Machine-learning estimates, not calculations

Calculations on the BaO2(110) [I4/mmm]/CuAlS2(101) [I-42d] interface with ML-estimated r²SCAN+rVV10 yield a work of separation of 0.7 J/m².
With ML-estimated r²SCAN+rVV10, we obtain for the PrMg2(111) [Fd-3m]/Dy(0001) [P63/mmc] interface a work of separation of 2.2 J/m².
With ML-estimated r²SCAN+rVV10, we obtain for the PtTe2(0001) [P-3m1]/PdGe(011) [Pnma] interface a work of separation of 0.9 J/m².
Calculations on the NbGa3(001) [I4/mmm]/ScSe(100) [Fm-3m] interface with ML-estimated r²SCAN+rVV10 yield a work of separation of 2 J/m².
Calculations on C2/m Nb6C5(11-1) on P6/mmm TaB2(0001) with ML-estimated r²SCAN+rVV10 yield a work of separation of 4.1 J/m².
With ML-estimated r²SCAN+rVV10, we obtain for the TaSi2(10-10) [P6422]/Mo5Si3(100) [I4/mcm] interface a work of separation of 4.6 J/m².
With ML-estimated r²SCAN+rVV10, we obtain for the Nb2Se(001) [C2/m]/V3Sn(100) [Pm-3n] interface a work of separation of 1.9 J/m².
With ML-estimated r²SCAN+rVV10, we obtain for Pm-3m AuZn(100) on Fm-3m Li3Sb(100) (remark: this method failed a lab check: work of separation) a work of separation of 1.6 J/m².
With ML-estimated r²SCAN+rVV10, we obtain for P4/mmm NbIr(100) on Cmcm CaAg(010) a work of separation of 3 J/m².
Calculations on Pm-3m TaIr3(110) on Pm-3n Nb3Sn(100) with ML-estimated r²SCAN+rVV10 yield a work of separation of 5.6 J/m².
With ML-estimated r²SCAN+rVV10, we obtain for the NaInS2(10-14) [R-3m]/K2MgH4(001) [I4/mmm] interface a work of separation of 0.5 J/m².
With ML-estimated r²SCAN+rVV10, we obtain for the FeNi3(110) [Pm-3m]/Co2Si(001) [Pnma] interface a work of separation of 5.5 J/m².
Calculations on the BaAg5(10-10) [P6/mmm]/PtTe2(0001) [P-3m1] interface with ML-estimated r²SCAN+rVV10 yield a work of separation of 1.1 J/m².
Calculations on the TaS2(0001) [P63/mmc]/Ge(100) [Fd-3m] interface with ML-estimated r²SCAN+rVV10 (remark: this method failed a lab check: work of separation) yield a work of separation of 1.1 J/m².
With ML-estimated r²SCAN+rVV10, we obtain for Fd-3m LiZn(111) on P-31m InSiTe3(0001) (remark: this method failed a lab check: work of separation) a work of separation of 1.1 J/m².
Calculations on the TiH2(101) [I4/mmm]/Fe2B(101) [I4/mcm] interface with ML-estimated r²SCAN+rVV10 yield a work of separation of 3.4 J/m².
Calculations on the CuAu3(111) [Pm-3m]/CuAl2(110) [I4/mcm] interface with ML-estimated r²SCAN+rVV10 yield a work of separation of 2.7 J/m².
Calculations on the SiC(110) [F-43m]/RuAs2(010) [Pnnm] interface with ML-estimated r²SCAN+rVV10 yield a work of separation of 2.5 J/m².
With ML-estimated r²SCAN+rVV10, we obtain for Fm-3m Au(111) on I4/mmm Th2N2Te(103) (remark: this method failed a lab check: work of separation) a work of separation of 1.3 J/m².
Calculations on the Zn(0001) [P63/mmc]/LuNiSb(110) [F-43m] interface with ML-estimated r²SCAN+rVV10 (remark: this method failed a lab check: work of separation) yield a work of separation of 1.6 J/m².
Calculations on the Pb(111) [Fm-3m]/LuIr2(110) [Fd-3m] interface with ML-estimated r²SCAN+rVV10 yield a work of separation of 2.6 J/m².
Calculations on the Ru5Si3(010) [Pbam]/Hf3Ge2(111) [P4/mbm] interface with ML-estimated r²SCAN+rVV10 yield a work of separation of 4.4 J/m².
With ML-estimated r²SCAN+rVV10, we obtain for Au(111)/antifluorite-type Li2O(111) (remark: this method failed a lab check: a work of adhesion's change between two substrates) a work of separation of 0.6 J/m².
With ML-estimated r²SCAN+rVV10, we obtain for the Zr3Ge(100) [P42/n]/SrTl(100) [Pm-3m] interface a work of separation of 2.5 J/m².